Task: estimate the ML-r²SCAN+rVV10 with HSE06 band edges result for Fm-3m Al(100) deposited on I-42d CuBSe2(110) (remark: this method failed a lab check).
Answer: electron Schottky barrier 1.35 eV